Estimated by a model fitted to DFT

- GeO2 (P3_121), migration of the Mn interstitial, α-quartz, 3+ charge state: surrogate r2SCAN migration barrier 0.38 eV
- HfO2 (P21/c), W migration by the interstitial mechanism, monoclinic, charge +6: ML-r2SCAN migration barrier 2.37 eV
- Si (Fd-3m), vacancy-mediated Cr diffusion on the Si sublattice, diamond-cubic, 1+ charge state: surrogate r2SCAN migration barrier 1.53 eV
- ZnS (F-43m), migration of the Hf interstitial, zinc-blende, 4+ charge state: ML-r2SCAN migration barrier 1.86 eV
- TiN (Fm-3m), Mn migration by the vacancy mechanism, rock-salt, on N's site, paired with a vacancy of N: ML-estimated r2SCAN migration barrier 3.56 eV
- ZnO (P6_3mc), vacancy-mediated Te diffusion on the O sublattice, wurtzite, neutral charge state: ML-HSE06 migration barrier 3.02 eV
- WSe2 (P6_3/mmc), migration of the Be interstitial, bulk 2H, 2+ charge state: surrogate r2SCAN migration barrier 0.85 eV
- SiC (F-43m), vacancy-mediated O diffusion on the Si sublattice, 3C, 2- charge state: ML-estimated HSE06 migration barrier 5.97 eV
- TiO2 (I4_1/amd), vacancy-mediated F diffusion on the O sublattice, anatase, 3+ charge state: estimated HSE06 migration barrier 1.28 eV
- ZnTe (F-43m), migration of the Mo interstitial, zinc-blende, 1+ charge state: ML-predicted r2SCAN migration barrier 0.97 eV
- BN (F-43m), migration of the Au interstitial, zinc-blende, 1+ charge state: ML-predicted HSE06 migration barrier 1.7 eV
- ZrSiO4 (I4_1/amd), vacancy-mediated S diffusion on the O sublattice, zircon-type, 2+ charge state: surrogate r2SCAN migration barrier 2.45 eV
- MgO (Fm-3m), migration of the Co interstitial, rock-salt, 2+ charge state: ML-r2SCAN migration barrier 0.56 eV
- Al2O3 (R-3c), vacancy-mediated Re diffusion on the Al sublattice, corundum, 3- charge state: estimated r2SCAN migration barrier 2.79 eV
- ZrO2 (P4_2/nmc), migration of the Ti interstitial, tetragonal, 1+ charge state: surrogate r2SCAN migration barrier 2.33 eV
- Al5Y3O12 (Ia-3d), migration of the Sn interstitial, garnet, 2+ charge state: ML-predicted HSE06 migration barrier 1.12 eV
- Ga2O3 (C2/m), migration of the Sb interstitial, β-phase, 1- charge state: ML-estimated r2SCAN migration barrier 0.62 eV
- CaF2 (Fm-3m), vacancy-mediated Nb diffusion on the Ca sublattice, fluorite-type, 2- charge state: ML-predicted r2SCAN migration barrier 2.34 eV
- Sc2O3 (Ia-3), vacancy-mediated F diffusion on the O sublattice, bixbyite, 3+ charge state: surrogate r2SCAN migration barrier 1.15 eV
- HfSiO4 (I4_1/amd), migration of the Te interstitial, zircon-type, 4+ charge state: ML-HSE06 migration barrier 2.01 eV
- CdTe (F-43m), vacancy-mediated Nb diffusion on the Cd sublattice, zinc-blende, neutral charge state: ML-predicted r2SCAN migration barrier 1.46 eV
- YF3 (Pnma), migration of the Pt interstitial, orthorhombic, 2+ charge state: estimated HSE06 migration barrier 2.01 eV
- Ge (Fd-3m), migration of the Mn interstitial, diamond-cubic, neutral charge state: ML-predicted r2SCAN migration barrier 0.33 eV
- ZrN (Fm-3m), vacancy-mediated vanadium diffusion on the Zr sublattice, rock-salt: ML-predicted r2SCAN migration barrier 3.84 eV